formula; space group; theory; remark; result
Sr6NbTlGa6O18; Ama2; ML-DFT-r2SCAN; -; total infrared intensity 20615 km/mol
Li5Al5Zn5Ni4Au5; P-3m1; ML-DFT-r2SCAN; -; reflectance (633 nm) 61.3 %
BaMnAlGaSe5; Amm2; ML-DFT-r2SCAN; -; density 4.63 g/cm³
TlHReO3; P2_1/c; ML-DFT-r2SCAN; -; estimated gap slope with log volume 0.85 eV
MnOsAl4; P4/mmm; ML-DFT-r2SCAN; -; volume 14.0 Å³ per atom
Sr3Pd8In; R3m; ML-DFT-r2SCAN; -; states at Fermi level with spin-orbit coupling 0.429 per eV per atom
C24H16Hg2N18; P-1; ML-r2SCAN+rVV10; -; volume 10.9 Å³ per atom
Sr2CaRuO6; R-3; ML-DFT-r2SCAN; -; log moment slope with log volume 0.03
Ba6Sr9La5Zn5; P-1; ML-DFT-r2SCAN; -; rms Fermi velocity 1.64 ×10⁵ m/s
In2Ga3Co5Cu5Se20; P4_122; ML-DFT-r2SCAN; -; Debye temperature 268 K
amorphous Ti15Na41Zr26H18; -; ML-DFT-r2SCAN; a learned potential made the glass; mean coordination 10.5
CsK7Zn4O12; I-4m2; ML-DFT-r2SCAN; -; cohesive energy 3.22 eV/atom